# Machine-learning estimates for known or invented materials

Q: What does ML-r2SCAN give for BaF3 (P21/m)?
A: The effective mass of electrons is 12 m_0.

Q: What does ML-r2SCAN give for Sc$_{11}$Ga$_{20}$TcO$_{48}$ (F222)?
A: The effective mass of electrons is 7 m_0.

Task: estimate the ML-r²SCAN+rVV10 result for CsKSn2P2 (P3m1).
Answer: effective mass of electrons 0.3 m_0

Q: What does ML-r²SCAN+U give for Li$_{6}$V$_{19}$Sn$_{3}$O$_{36}$ (Cc)?
A: The effective mass of electrons is 13 m_0.

Task: estimate the ML-r2SCAN result for CdInPSe (R3m).
Answer: effective mass of electrons 0.08 m_0

Q: What does ML-r²SCAN+rVV10 give for Cs$_{3}$Bi$_{2}$Br$_{9}$ (cesium bismuth bromide) (R-3c)?
A: The effective mass of electrons is 0.7 m_0.

Q: What does ML-r²SCAN+rVV10 give for SrCa$_{3}$SiTe$_{2}$ (C2)?
A: The effective mass of electrons is 0.6 m_0.

Q: What does ML-r²SCAN+rVV10 give for C$_{16}$H$_{16}$ClNO$_{2}$S$_{2}$ (Pc)?
A: The effective mass of electrons is 7 m_0.

Task: estimate the ML-r2SCAN result for MoNaF$_{5}$ (C2/c).
Answer: effective mass of electrons 16 m_0

Q: What does ML-r²SCAN+U give for Sc$_{2}$NiO$_{4}$ (C2/m)?
A: The effective mass of electrons is 3 m_0.

Task: estimate the ML-r2SCAN result for Rb$_{3}$AcAs$_{2}$O$_{8}$ (P-3m1).
Answer: effective mass of electrons 0.5 m_0

Task: estimate the ML-r2SCAN result for KCa$_{16}$Ge$_{3}$Sb$_{6}$P (R-3m).
Answer: effective mass of electrons 0.7 m_0

Q: What does ML-r2SCAN give for Ag2CaSiO4 (Pc)?
A: The effective mass of electrons is 0.5 m_0.

Q: What does ML-r²SCAN+rVV10 give for H$_{10}$S$_{17}$O$_{8}$F$_{10}$ (P2/m)?
A: The effective mass of electrons is 8 m_0.

Task: estimate the ML-r²SCAN+U result for Rb2MgMnF6 (Fm-3m).
Answer: effective mass of electrons 0.5 m_0

Q: What does ML-r²SCAN+rVV10 give for NaNbS$_{3}$ (P2$_{1}$/m)?
A: The effective mass of electrons is 0.8 m_0.